BaAg2SnSeS3 (P1), F on Se's site, in the growth that favours it most by ML-r2SCAN+rVV10 with HSE06 band edges (remark: further charges may be stable) => defect formation energy E^f for a mid-gap Fermi level 1.49 eV
orthorhombic SiSb2 (Pna21, orthorhombic) by ML-r2SCANh (remark: without LO-TO splitting) => highest Γ-point phonon frequency 389 cm-1
SiMgON glass (25.1 at.% Si, 14.7 at.% Mg, 50.5 at.% O and 9.6 at.% N) by ML-r²SCAN (remark: a learned potential made the glass) => predicted band gap E_g including band-tail states 3.60 eV
rhombohedral PbUGe2S6 (R3, rhombohedral) by ML-HSE => predicted VBM–CBM gap 1.92 eV
Sr3Sc6TiIr16 (Pm-3m) by ML-r²SCAN => plasma energy 4.02 eV
CuZn(110)/LaAlO3(10−10) (rhombohedral perovskite structure) stack by ML-r2SCAN+rVV10 (remark: this method failed a lab check) => interfacial work of separation 0.81 J/m2
La4AlGa2Cu3Ir2O18 (P1) by ML-HSE => predicted VBM–CBM gap 1.09 eV
silicon lanthanum niobium oxide glass (La/(Si+La+Nb) = 0.3, Nb/(Si+La+Nb) = 0.29) by ML-r2SCAN with HSE06's shift (remark: a learned potential made the glass; this method failed a lab check) => predicted band gap energy by the Tauc method 4.71 eV
monoclinic RuSi3As4 (Cc, monoclinic) by ML-r²SCAN => predicted VBM–CBM gap 0.97 eV
tetragonal LiCe2Ni6TeS5 (I4/mmm, tetragonal) by ML-HSE => predicted VBM–CBM gap 0.00 eV
WB2 on GaP(001) by ML-r²SCAN => interfacial energy σ 1.69 J/m2
cubic Tl2PtCl6(110) covered by cubic KTaO3(100), fit 3 by ML-r2SCAN+rVV10 with HSE06 band edges => valence-band offset (KTaO3 minus Tl2PtCl6) 0.83 eV
TiTe2/monolayer HfS2 contact by ML-r2SCAN+rVV10 => rigid work of separation 0.25 J/m2
monoclinic Sc17Al3SiPt8Rh3 (Cm, monoclinic) by ML-r²SCAN => bulk elastic modulus 115 GPa
orthorhombic HfSnTe3 (Pnma, orthorhombic) by ML-r2SCAN+rVV10 => modulus of rigidity (G) 13.5 GPa
monoclinic LuTaO4 (lutetium tantalate) (C2/c, monoclinic), Ta-site W by ML-DD-RSH-CAM (remark: further charges may be stable) => charge-state transition level (0/1−) referenced to the VBM 5.07 eV
NdTiOTe2 (P4/nmm) by ML-HSE (remark: 4f levels left out) => predicted VBM–CBM gap 0.00 eV
Fe(110)/Mo2N(100) (anti-anatase structure) stack by ML-r2SCAN+rVV10 (remark: this method failed a lab check) => interfacial work of separation 3.97 J/m2
face-centered cubic palladium, dilute La dopant by ML-r²SCAN => ΔH_sol (elemental solute reference) -2.61 eV
rhombohedral MgMnO3 (11-26) surface (R3c, rhombohedral) by ML-r²SCAN => ionization potential (IP) 6.26 eV
monoclinic AcAlN2 (P21/c, monoclinic) by ML-r²SCAN => modulus of rigidity (G) 42.7 GPa
tetragonal ZrPt5Si (110) surface (P4/mmm, tetragonal) by ML-RPBE => RPBE-calculated oxygen adsorption energy ΔE_O* 0.08 eV
Os(0001)/LaScO3(010) (orthorhombic perovskite structure) stack by ML-r2SCAN+rVV10 (remark: this method failed a lab check) => interfacial work of separation 1.42 J/m2
a-Al2O3 covered by Ca3Ru by ML-r²SCAN (remark: a learned potential made the glass; this method failed a lab check) => effective metal work function 3.28 eV
amorphous Ge25Si18Sn23Te34 by ML-r2SCAN with HSE06's shift (remark: a learned potential made the glass; this method failed a lab check) => predicted band gap energy by the Tauc method 0.40 eV
trigonal CsAg3SeS (P3m1, trigonal) by ML-HSE => predicted VBM–CBM gap 2.50 eV
GeSiS (P2221), (110) surface, from the bulk band edges by ML-HSE => ionization potential (IP) 5.57 eV
a-ZrO2 covered by crystalline Al3Mo, interfacial oxygen 4.5 nm⁻² by ML-r²SCAN (remark: a learned potential made the glass) => unrelaxed work of adhesion 2.68 J/m2
Tl2BiPbCl6 (Fm-3m), (100) surface by ML-r²SCAN => surface energy γ 0.08 J/m2
hexagonal LaRhGe (P-62m, hexagonal) by ML-r²SCAN => heat of formation -0.91 eV per atom
cubic RuGe (P213, cubic), Ge-site Ir, under the most favorable growth conditions for the defect by ML-r2SCAN with HSE06 band edges (remark: further charges may be stable) => defect formation energy E^f for a mid-gap Fermi level 1.73 eV
monoclinic AgCd3Br8 (C2/m, monoclinic) by ML-r2SCAN+rVV10 => predicted VBM–CBM gap 0.11 eV